# Output of a DFT surrogate

At the ML-r2SCAN+rVV10 with HSE06 band edges level, a cubic CsBr (110)/wurtzite-derived Mg2PN3 (100) stack shows a valence band discontinuity ΔEv (positive if higher in the film) of -2.32 eV.
According to ML-r2SCAN+rVV10 with HSE06 band edges, I-42d CuAlS2(101) on I41/a BaWO4(001), fit 2 has a valence band discontinuity ΔEv (positive if higher in the film) of 3.26 eV.
At the ML-r2SCAN+rVV10 with HSE06 band edges level, a tetragonal La2O2Te (101)/TiO2 (100) (P4_2/mnm) stack shows a valence band discontinuity ΔEv (positive if higher in the film) of 3.04 eV.
At the ML-r2SCAN+rVV10 with HSE06 band edges level, a half-Heusler NdPdBi (110)/rhombohedral Ba3W2O9 (01-12) stack (remark: 4f levels left out) shows a valence band discontinuity ΔEv (positive if higher in the film) of 4.41 eV.